Surrogate-model predictions

ML-predicted r²SCAN+rVV10 predicts that fcc Rh(111) on top of β-Ta$_2$N(10-10) has a work of separation of 4.84 J/m².
ML-predicted r²SCAN+rVV10 predicts that a V(110)/Ti-terminated Ti$_5$Si$_3$(10−11) stack (remark: this method has passed no lab check, and failed one on pairs that react) has a work of separation of 4.17 J/m².
ML-predicted r²SCAN+rVV10 gives rock-salt ThSe(100) on top of trigonal BaZnO$_2$(01-12) (remark: this method failed a lab check: work of separation) a work of separation of 1.66 J/m².
ML-predicted r²SCAN+rVV10 predicts that hexagonal C(0001) on top of vacancy-ordered double perovskite Cs$_2$ZrCl$_6$(111) (remark: this method failed a lab check: work of separation) has a work of separation of 0.26 J/m².
ML-predicted r²SCAN+rVV10 predicts that cubic Ge(110) on top of trigonal BeF$_2$(01-11) has a work of separation of 0.6 J/m².
ML-predicted r²SCAN+rVV10 gives HfO$_2$(001) (Pbca) on top of tetragonal Ca$_2$ZnN$_2$(001) a work of separation of 1.59 J/m².
ML-predicted r²SCAN+rVV10 gives Fm-3m Ir(110) on P4132 Mo3Al2C(110) a work of separation of 5.79 J/m².
ML-predicted r²SCAN+rVV10 gives tetragonal BiOCl(001) on top of tetragonal AlGaAs$_2$(100) [zincblende (110)] a work of separation of 0.36 J/m².